Throughout this document, values are a machine-learned model's estimates of what the named functional would produce, not calculations or measurements. Some random noise has been added.

Going by ML-HSE06, the binding energy (energy released when two neutral defects form a neutral pair) for the Zn-on-Zr substitution and the Hf vacancy on neighbouring sites in Hf0.5Zr0.5O2 in hafnia's polar orthorhombic form, with Hf and Zr in alternate (001) planes should be about 0.5 eV.
Our ML-HSE06 estimate of the binding energy (neutral pair relative to its separate neutral parts, positive if bound) for the In_Te substitutional defect and a single S adatom side by side in monolayer MoTe2 is about 1.73 eV.
For the P-on-O substitution next to a single O interstitial in bixbyite Y2O3, the neutral binding energy (referenced to the two isolated neutral defects, positive if pairing is favoured) expected from ML-HSE06 is about 2.9 eV.
Applied to the S_Te substitutional defect in the first coordination shell of a single H atom replacing Te in ZnTe (F-43m), ML-HSE06 gives the association energy (energy released on pairing, with all species neutral) as 0.5 eV.
Checked the ML-HSE06 pair binding energy for a pair of adjacent defects in Al2O3 (C2/m) comprising the Bi-on-O substitution and one Si atom in place of a host O atom (remark: all defects neutral) and got about 0.6 eV.
Entry for crystalline InGaZnO4, with Ga and Zn ordered in rows with a vacant Zn site sitting right next to Ta occupying one Ga site: ML-HSE06 binding energy (neutral pair relative to its separate neutral parts, positive if bound) = 4.0 eV.
System: SiC (F-43m) containing one B atom in place of a host Si atom and the S interstitial as nearest neighbours; functional: ML-HSE06; neutral-state binding energy: 3.1 eV.
The ML-HSE06 result for the pairing energy (isolated neutral defects minus neutral pair, positive if bound) of P occupying one O site next to a single Cl atom replacing O in Sc2O3 (Ia-3) is 2.8 eV.
For the defect-pair binding energy (all species neutral, positive for attraction) of the first-neighbour pair formed by Te on the O sublattice and Cr occupying one Al site in θ-Al2O3, ML-HSE06 yields 1.5 eV.
ML-HSE06 neutral-state binding energy for F occupying one As site as a nearest neighbour of an extra Li atom between lattice sites in zinc-blende AlAs: 0.38 eV.
ML-HSE06 | a defect pair in rock-salt MgO with a single P atom replacing Mg next to the Bi_Mg substitutional defect (remark: all defects neutral) | defect-pair binding energy | 1.8 eV
What does ML-HSE06 give for the neutral-state binding energy of an extra Pd atom on the monolayer directly beside substitutional C on the Se site in monolayer WSe2? about 2.4 eV.
Q: What is the ML-HSE06 neutral-pair binding energy (positive when the pair is more stable than its separate neutral parts) for the As_Ti substitutional defect and an empty Ti lattice site on neighbouring sites in TiO2 (P42/mnm)? A: 3.7 eV.
The ML-HSE06 functional places the pair stabilization energy (energy saved by combining two neutral defects into a neutral complex) for a pair of adjacent defects in zinc-blende GaSb comprising one Pd atom in place of a host Ga atom and P at a site normally held by Sb at 0.62 eV.
